{"compound": "TaS2–1L-MoSe2 interface", "method": "ML-r2SCAN+rVV10", "unrelaxed interfacial cleavage energy [J/m²]": 0.35}
{"compound": "Pd(110)–1L-BiOBr interface", "method": "ML-r2SCAN+rVV10", "unrelaxed interfacial cleavage energy [J/m²]": 0.84}
{"compound": "IrO2(110)–1L-Bi2Se3 interface", "method": "ML-r2SCAN+rVV10", "unrelaxed interfacial cleavage energy [J/m²]": 1.09}
{"compound": "VSe2–1L-ZrSe2 interface", "method": "ML-r2SCAN+rVV10", "unrelaxed interfacial cleavage energy [J/m²]": 0.27}
{"compound": "AuIn2(111)–1L-ZrNCl interface", "method": "ML-r2SCAN+rVV10", "unrelaxed interfacial cleavage energy [J/m²]": 0.29}
{"compound": "monolayer SnSe2 on Fe(110)", "method": "ML-r2SCAN+rVV10", "unrelaxed interfacial cleavage energy [J/m²]": 5.06}
{"compound": "monolayer SnSe2 on ZrSiS", "method": "ML-r2SCAN+rVV10", "unrelaxed interfacial cleavage energy [J/m²]": 0.26}
{"compound": "In(001)–1L-α-In2Se3 (tetrahedral In down) interface", "method": "ML-r2SCAN+rVV10", "unrelaxed interfacial cleavage energy [J/m²]": 0.29}
{"compound": "Sn(100)–1L-MoSSe (Se side down) interface", "method": "ML-r2SCAN+rVV10", "unrelaxed interfacial cleavage energy [J/m²]": 0.41}
{"compound": "Nb(100)–1L-Bi2Te3 interface", "method": "ML-r2SCAN+rVV10", "unrelaxed interfacial cleavage energy [J/m²]": 4.19}
{"compound": "TiC(100)–1L-WSe2 interface", "method": "ML-r2SCAN+rVV10", "unrelaxed interfacial cleavage energy [J/m²]": 0.43}
{"compound": "Ru(10-10)–1L-Bi2Se3 interface", "method": "ML-r2SCAN+rVV10", "unrelaxed interfacial cleavage energy [J/m²]": 4.36}
{"compound": "Pd(100)–1L-PdSe2 interface", "method": "ML-r2SCAN+rVV10", "unrelaxed interfacial cleavage energy [J/m²]": 1.92}
{"compound": "monolayer WSSe (Se side down) on Y(10-10)", "method": "ML-r2SCAN+rVV10", "unrelaxed interfacial cleavage energy [J/m²]": 1.39}
{"compound": "TiN(100)–1L-InSe interface", "method": "ML-r2SCAN+rVV10", "unrelaxed interfacial cleavage energy [J/m²]": 0.60}
{"compound": "Pt3Sn(111)–1L-WSi2N4 interface", "method": "ML-r2SCAN+rVV10", "unrelaxed interfacial cleavage energy [J/m²]": 0.48}